Task: estimate the ML-r2SCAN+rVV10 with HSE06 band edges result for monolayer PtTe2 on a Cd (10-10) electrode (remark: this method failed a lab check).
Answer: electron barrier 0.66 eV